{"formula": "monoclinic CoF4Tl2", "sg": "C2/m", "xc": "ML-r2SCAN+U shifted to the HSE06 gap", "energy at which direct absorption first reaches 1 per micrometre [eV]": 4.2}
{"formula": "rhombohedral ordered W1.5Mo1.5Te4", "sg": "R3", "xc": "ML-r²SCAN", "B/G ratio": 1.7}